# Values estimated by a neural network for known or invented materials

crystal & symmetry & system & theory & remark & result \\
\hline
cubic NaBr(110) on a cubic CuI(100) substrate & - & - & ML-r2SCAN+rVV10 with HSE06 band edges & - & VBM of the film relative to the substrate -2.67 eV \\
Ba2HfTaO6 & Fm-3m & (111) surface & ML-r2SCAN+rVV10 & - & specific surface energy 1.70 J/m2 \\
Cl7Ga2SbTe4 & P2_1/c & - & ML-r2SCAN+rVV10 & - & effective mass of a hole (m*_h) 1.84 m₀ \\
NbVNiGa5 & I4/mmm & (118) surface & ML-RPBE & - & DFT-RPBE adsorption energy E_ads of O -0.83 eV \\
AuNi2(01-14) surface & P-3m1 & - & ML-r2SCAN & - & work function φ 4.84 eV \\
CaCeLi2S4 & P2/m & T/K = 300 & ML-r2SCAN & - & isotopically pure lattice thermal conductivity 2.25 W/m·K \\
Cd5KZn3 & Cmcm & - & ML-r2SCAN & - & electron-phonon resistivity at 300 K 29.2 uOhm cm \\
amorphous S0.39Sb0.3As0.23Se0.08 & - & - & ML-r2SCAN with HSE06's shift & a learned potential made the glass; this method failed a lab check & predicted Tauc gap 1.34 eV \\
GeK2O2S & C2/m & - & ML-r2SCAN+rVV10 & - & CBM effective mass 0.45 m₀ \\
InSb channel with a ScO0.91N0.39 dielectric & - & - & ML-r2SCAN with hybrid band edges & a learned potential made the glass; this method failed a lab check & electron tunneling barrier 2.55 eV \\
Co(0001)/Ta3N5(110) interface & - & - & ML-r2SCAN+rVV10 with HSE06 band edges & - & Schottky barrier to the conduction band 0.41 eV \\
Nb8TaTi2 & C2/m & - & ML-r2SCAN & - & predicted E_g 0.00 eV \\